- PtBi₂/O-terminated diamond(110) interface: ML-r²SCAN specific interface energy γ_i 1.81 J/m2
- Co2Si on Cd2SeTe(001): ML-r²SCAN specific interface energy γ_i 1.55 J/m2
- NbPtSi/InAs(110) interface: ML-r²SCAN specific interface energy γ_i 1.20 J/m2
- TiCu₂Al/AlSb(110) interface: ML-r²SCAN specific interface energy γ_i 1.01 J/m2